Estimates for ideal, clean interfaces

ML-predicted r2SCAN+rVV10 predicts that TeO$_{3}$(11$\bar{2}$0) on MnO$_{2}$(100) has an ideal work of separation (W$_{sep}$) of 2.64 J/m².
ML-predicted r2SCAN+rVV10 gives Mo$_{5}$Ge$_{3}$(100) on tetragonal ZrO$_{2}$(001) (remark: this method failed a lab check: work of separation) an ideal work of separation (W$_{sep}$) of 1.52 J/m².
ML-predicted r2SCAN+rVV10 predicts that Sc(0001) on Ti-ended Ti2GaC(0001) (211 MAX structure) (remark: this method has passed no lab check, and failed one on pairs that react) has a separation work of 3.24 J/m².
ML-predicted r2SCAN+rVV10 predicts that Pt(001) on top of N-terminated Ta$_{2}$N(11$\bar{2}$1) (remark: this method has passed no lab check, and failed one on pairs that react) has a separation work of 3.3 J/m².
ML-predicted r2SCAN+rVV10 gives hexagonal CuAlO$_{2}$(11$\bar{2}$0) on MgMoN$_{2}$(0001) an ideal work of separation (W$_{sep}$) of 2.03 J/m².
ML-predicted r2SCAN+rVV10 gives tetragonal Cu₂ZnGeS₄(001) with a cubic ThN(100) overlayer (remark: this method failed a lab check: work of separation) an ideal work of separation (W$_{sep}$) of 1.94 J/m².
ML-predicted r2SCAN+rVV10 gives AlTi$_{4}$N$_{3}$(0001) on ferroelectric orthorhombic ZrO$_{2}$(210) (remark: this method failed a lab check: work of separation) an ideal work of separation (W$_{sep}$) of 2.43 J/m².
ML-predicted r2SCAN+rVV10 predicts that Pd(001) on top of MgSiN$_{2}$(100) (remark: this method failed its lab check) has a separation work of 2.44 J/m².
ML-predicted r2SCAN+rVV10 predicts that Cu$_{3}$AsS$_{4}$(010) on MgCl$_{2}$(0001) has an ideal work of separation (W$_{sep}$) of 0.2 J/m².
ML-predicted r2SCAN+rVV10 predicts that Ir(111) on LaCuOSe(102) (remark: this method failed a lab check: work of separation) has an ideal work of separation (W$_{sep}$) of 1.86 J/m².
ML-predicted r2SCAN+rVV10 gives P63/mmc Ti2AlN(10-10) on Fddd RuAl2(111) (remark: this method failed a lab check: work of separation) an ideal work of separation (W$_{sep}$) of 1.68 J/m².
ML-predicted r2SCAN+rVV10 predicts that Nb$_{2}$Se$_{3}$(10$\bar{1}$) on NbP(101) has an ideal work of separation (W$_{sep}$) of 0.91 J/m².